amorphous Y21Ge14Se65 by ML-r2SCAN with HSE06's shift (remark: a learned potential made the glass; this method failed a lab check) -> estimated E_Tauc 2.06 eV
amorphous SiO2–SrO–Al2O3–B2O3 (63.3 mol% SiO2, 23.7 mol% SrO, 7.3 mol% Al2O3, 5.6 mol% B2O3) by ML-r2SCAN with HSE06's shift (remark: a learned potential made the glass; this method failed a lab check) -> estimated E_Tauc 6.60 eV
amorphous Ge19As59Te22 (at.%) by ML-r2SCAN with HSE06's shift (remark: a learned potential made the glass; this method failed a lab check) -> estimated E_Tauc 0.65 eV
amorphous Ga28Te44Se28 (at.%) by ML-r2SCAN with HSE06's shift (remark: a learned potential made the glass; this method failed a lab check) -> estimated E_Tauc 0.88 eV
amorphous S80Sb10Zn10 by ML-r2SCAN with HSE06's shift (remark: a learned potential made the glass; this method failed a lab check) -> estimated E_Tauc 1.84 eV
amorphous SiO2-ZrO2-GeO2 (molar ratio 59:25:16) by ML-r2SCAN with HSE06's shift (remark: a learned potential made the glass; this method failed a lab check) -> estimated E_Tauc 5.91 eV
amorphous W7Se75S18 (at.%) by ML-r2SCAN with HSE06's shift (remark: a learned potential made the glass; this method failed a lab check) -> estimated E_Tauc 1.47 eV
amorphous Ge26As24Sb9Te41 (at.%) by ML-r2SCAN with HSE06's shift (remark: a learned potential made the glass; this method failed a lab check) -> estimated E_Tauc 0.55 eV
amorphous W0.43Si0.41Zr0.16O0.93N by ML-r2SCAN with HSE06's shift (remark: a learned potential made the glass; this method failed a lab check) -> estimated E_Tauc 3.20 eV
amorphous Ba16S41Te43 by ML-r2SCAN with HSE06's shift (remark: a learned potential made the glass; this method failed a lab check) -> estimated E_Tauc 1.06 eV
amorphous La2O3–TiO2–SiO2 (22 mol% La2O3, 43.9 mol% TiO2, 34.1 mol% SiO2) by ML-r2SCAN with HSE06's shift (remark: a learned potential made the glass; this method failed a lab check) -> estimated E_Tauc 4.52 eV
amorphous Al2O3–HfO2–SiO2 (46 mol% Al2O3, 40.9 mol% HfO2, 13.1 mol% SiO2) by ML-r2SCAN with HSE06's shift (remark: a learned potential made the glass; this method failed a lab check) -> estimated E_Tauc 5.95 eV